AlGaP (56.25% Al)/HgZnS (12.5% Hg) interface, pseudomorphic on GaAs(001) | ML-HSE06 with spin–orbit coupling (remark: this method failed a lab check) | hole barrier from the first layer into the second: 0.61 eV
In0.375Al0.3125Ga0.3125P/InGaP (56.25% In) interface, pseudomorphic on GaAs(001) | ML-HSE06 with spin–orbit coupling (remark: this method failed a lab check) | hole barrier from the first layer into the second: -0.16 eV
AlGaP (31.25% Al)/InAlP (31.25% In) interface, pseudomorphic on GaAs(110) | ML-HSE06 with spin–orbit coupling (remark: this method failed a lab check) | hole barrier from the first layer into the second: 0.30 eV
In0.25Al0.125Ga0.625As/Cd0.25Mg0.75S on Si0.25Ge0.75(001) | ML-HSE06 with spin–orbit coupling (remark: this method failed a lab check) | hole barrier from the first layer into the second: 2.25 eV
AlAsSb (68.75% Sb)/InAlSb (6.25% In) interface, pseudomorphic on GaSb(001) | ML-HSE06 with spin–orbit coupling (remark: this method failed a lab check) | hole barrier from the first layer into the second: -0.17 eV
AlGaAs (75% Al)/Ge interface, pseudomorphic on InP(001) | ML-HSE06 with spin–orbit coupling (remark: this method failed a lab check) | hole barrier from the first layer into the second: -0.96 eV
In0.125Ga0.875As0.9375P0.0625/In0.1875Al0.3125Ga0.5P interface, pseudomorphic on In0.75Al0.25As(001) | ML-HSE06 with spin–orbit coupling (remark: this method failed a lab check) | hole barrier from the first layer into the second: 0.38 eV
InAs/In0.25Al0.75As0.8125Sb0.1875 interface, pseudomorphic on InP(001) | ML-HSE06 with spin–orbit coupling (remark: this method failed a lab check) | hole barrier from the first layer into the second: 0.27 eV